Calculated results with some random noise added

crystal & space group & system & method & remark & result \\
\hline
polar orthorhombic HfO2 & - & Al on Hf's site next to La on Hf's site & approximate HSE06 & - & association energy for Al_Hf(-1) + La_Hf(-1) → Al_Hf–La_Hf(-2) -0.09 eV \\
w-AlN & - & substitutional titanium on the aluminum sublattice paired with a Zr_Al substitution & approximate HSE06 & - & binding energy (positive if they attract) (Ti_Al(+1) + Zr_Al(+1) → Ti_Al–Zr_Al(+2)) -0.82 eV \\
4H-SiC & - & C on Si's site next to interstitial H & approximate HSE06 & - & binding energy (Fermi level at the conduction band's bottom) 0.86 eV \\
α-quartz SiO2 & - & N at an O site paired with a P_Si substitution & approximate HSE06 & the host may rearrange around N_O–P_Si(-2) & pair binding energy for a Fermi level at the conduction band's bottom -0.29 eV \\
diamond cubic Si & Fd-3m & nearest-neighbor pair of interstitial nickel and an As_Si substitution & approximate HSE06 & - & Fermi-level-dependent binding energy at the valence band's top -0.26 eV \\
sapphire (Al2O3) & - & Si_Al-V_O complex & approximate HSE06 & Si_Al–v_O can rearrange into a lower defect & binding energy (positive if they attract) (Si_Al(+1) + v_O(+1) → Si_Al–v_O(+2)) -0.13 eV \\
cubic In2O3 & - & one O atom in an interstitial position directly beside Si substituting for In & approximate HSE06 & - & binding energy (positive if they attract) (between neutral defects) 1.09 eV \\